Predictions of a model fitted to DFT for possibly hypothetical materials (not first-principles results)

NaFe2O4 [P-43m], Na and Fe on each other's sites, charge: 0 by ML-r²SCAN+U -> formation energy of a close antisite pair 1.61 eV
Zr6AlIn2 [P-62m], In and Zr on each other's sites, charge: 0 by ML-r2SCAN meta-GGA -> formation energy of a close antisite pair 1.40 eV
ordered Mg0.25Hg0.5Zn0.25Te [I-42m], Hg and Mg on each other's sites, charge: 0 by ML-r²SCAN+rVV10 -> formation energy of a close antisite pair -0.04 eV
CsMoSb [P63/m], Mo and Cs on each other's sites, charge: 0 by ML-r²SCAN+rVV10 -> formation energy of a close antisite pair 4.85 eV
NiCr2S4 [Fd-3m], Cr and S on each other's sites, charge: 0 by ML-r²SCAN+rVV10 -> formation energy of a close antisite pair 5.51 eV
K7Gd7MgHg7Pt3 [P3m1], Hg and K on each other's sites, charge: 0 by ML-r2SCAN meta-GGA -> formation energy of a close antisite pair 0.75 eV
Cs2MgBeSbAs [Ibam], Mg and Cs on each other's sites, charge: 0 by ML-r2SCAN meta-GGA -> formation energy of a close antisite pair 2.50 eV
ScBi12 [I4/mmm], Bi and Sc on each other's sites, charge: 0 by ML-r2SCAN meta-GGA -> formation energy of a close antisite pair 0.75 eV
Hg3V2O8 [Cmce], Hg and V on each other's sites, charge: 0 by ML-r²SCAN+U -> formation energy of a close antisite pair 3.28 eV
BiZr2O2 [I4/mmm], Zr and Bi on each other's sites, charge: 0 by ML-r2SCAN meta-GGA -> formation energy of a close antisite pair 5.63 eV
Y2MgGa2Cu4Ge [Fddd], Cu and Ge on each other's sites, charge: 0 by ML-r2SCAN meta-GGA -> formation energy of a close antisite pair 0.42 eV
Cr5Mn3C [P63/mcm], Mn and Cr on each other's sites, charge: 0 by ML-r2SCAN meta-GGA -> formation energy of a close antisite pair 0.10 eV